Surrogate-model predictions

Calculations on a complex of yttrium substituting for hafnium and the oxygen self-interstitial in monoclinic HfO2 (P21/c) with estimated HSE06 (remark: shallow levels aren't counted) yield an ε(0/+) − E_v of 1.2 eV. With ML-estimated HSE06, we obtain for Cl on C's site next to S on C's site in 4H-SiC (P63mc) (remark: shallow levels aren't counted) an ε(0/+) − E_v of 2.89 eV. With surrogate HSE06, we obtain for Mn on In's site next to interstitial F in bixbyite In2O3 (Ia-3) (remark: shallow levels aren't counted) an ε(-/0) − E_v of 1.87 eV. With surrogate HSE06, we obtain for Ti on Be's site next to Ti on Be's site in wurtzite BeO (P63mc) (remark: shallow levels aren't counted) an ε(2-/-) − E_v of 8.42 eV. Calculations on C on O's site next to P on Al's site in rhombohedral LaAlO3 (R-3c) with estimated HSE06 (remark: shallow levels aren't counted) yield an ε(2-/0) − E_v of 4.97 eV. With ML-estimated HSE06, we obtain for a complex of lanthanum substituting for gallium and the vanadium interstitial in wurtzite GaN (P63mc) (remark: shallow levels aren't counted) an ε(2+/3+) − E_v of 1.27 eV. With ML-estimated HSE06, we obtain for a complex of selenium substituting for oxygen and selenium substituting for oxygen in theta-Al2O3 (remark: shallow levels aren't counted) an ε(2+/3+) − E_v of 0.37 eV. With ML-predicted HSE06, we obtain for a complex of a molybdenum antisite on the sulfur site and tungsten substituting for molybdenum in molybdenite (MoS2) (P63/mmc) (remark: shallow levels aren't counted) an ε(0/+) − E_v of 0.64 eV. With ML-estimated HSE06, we obtain for Pd on Si's site next to Se on Si's site in diamond cubic Si (Fd-3m) (remark: shallow levels aren't counted) an ε(0/+) − E_v of 0.71 eV. Calculations on a complex of sulfur substituting for nitrogen and the hydrogen interstitial in β-Si3N4 with ML-HSE06 (remark: shallow levels aren't counted) yield an ε(0/2+) − E_v of 2.28 eV. With estimated HSE06, we obtain for a complex of scandium substituting for boron and zinc substituting for boron in zinc-blende BAs (remark: shallow levels aren't counted) an ε(-/+) − E_v of 0.25 eV. With ML-estimated HSE06, we obtain for a complex of boron substituting for zirconium and the hydrogen interstitial in hafnium zirconium oxide (HfZrO4) (Pc) (an ordered alloy) (remark: shallow levels aren't counted) an ε(2-/0) − E_v of 4.2 eV. Calculations on a complex of molybdenum substituting for hafnium and tin substituting for hafnium in zircon-type HfSiO4 with ML-predicted HSE06 (remark: shallow levels aren't counted) yield an ε(0/+) − E_v of 3.22 eV. Calculations on Sc on Zr's site next to W on Zr's site in monoclinic ZrO2 (P21/c) with ML-predicted HSE06 (remark: shallow levels aren't counted) yield an ε(0/+) − E_v of 3.16 eV. With ML-HSE06, we obtain for a complex of the nitrogen interstitial and the vanadium interstitial in hexagonal La2O3 (P-3m1) (remark: shallow levels aren't counted) an ε(2-/-) − E_v of 4.81 eV. Calculations on a complex of arsenic substituting for magnesium and lithium substituting for magnesium in magnesium oxide (MgO) (Fm-3m) with surrogate HSE06 (remark: shallow levels aren't counted) yield an ε(2-/0) − E_v of 5.29 eV. With surrogate HSE06, we obtain for a complex of iron substituting for indium and gallium substituting for phosphorus in zinc-blende InP (remark: shallow levels aren't counted) an ε(0/+) − E_v of 0.62 eV. Calculations on Cl on O's site next to La on Cu's site in Cu2O (Pn-3m) with ML-HSE06 (remark: shallow levels aren't counted) yield an ε(+/2+) − E_v of 0.04 eV. With ML-HSE06, we obtain for Mg on Ga's site next to Se on O's site in β-Ga2O3 (C2/m) (remark: shallow levels aren't counted) an ε(3+/5+) − E_v of 1.16 eV. Calculations on a complex of a substitutional sulfur dopant and the nickel interstitial in Ge-I with ML-HSE06 (remark: shallow levels aren't counted) yield an ε(+/2+) − E_v of 0.13 eV. Calculations on a complex of arsenic substituting for yttrium and fluorine substituting for oxygen in C-type Y2O3 with ML-predicted HSE06 (remark: shallow levels aren't counted) yield an ε(+/3+) − E_v of 2.44 eV. With estimated HSE06, we obtain for a complex of rhenium substituting for aluminum and the nitrogen self-interstitial in w-AlN (remark: shallow levels aren't counted) an ε(-/0) − E_v of 3.86 eV. Calculations on a scandium-vacancy complex in cubic diamond (C) with ML-predicted HSE06 (remark: shallow levels aren't counted) yield an ε(0/+) − E_v of 0.57 eV. With ML-predicted HSE06, we obtain for As on O's site next to N on O's site in alpha-SnO (P4/nmm) (remark: shallow levels aren't counted) an ε(-/0) − E_v of 0.33 eV.